Estimates, from a fitted model

PtMgBi has a room-temperature ML-estimated thermal conductivity of 40.8 W/(m K).
If I recall correctly, CeBa2Sb2 has an ML-estimated room-temperature thermal conductivity of 1.0 W/(m K).
Just to confirm, the room-temperature ML-estimated heat conductivity of lithium scandium tetrafluoride is 0.052 W/(cm K).
> what's the room-temperature ML-estimated thermal conductivity of Sb2S2.97Se0.03?
0.65 W/(m K)
Re: ML-estimated thermal conductivity of AlBr3O9
It's 2.53 W/(m K).
The ML-estimated thermal conductivity of Rb0.97Tl0.03F at room temperature is 1.13 W/(m K).
Sample: germanous oxide. Known ML-estimated thermal conductivity: 2.50 W/m·K.
In addition, the ML-estimated thermal conductivity of BeGa2Ge0.85Sn0.15S6 is 0.0245 W/(cm K).
The ML-estimated thermal conductivity of Be3Ca3SeO5 is roughly 0.0291 W/(cm K).
rhombohedral DyO2Tl [R-3m] (ML-estimated thermal conductivity: 0.0116 W/(cm K))
Hi all, just a reminder that the ML-estimated thermal conductivity of La2.48Ca0.52Te4 is 1.8 W/(m K).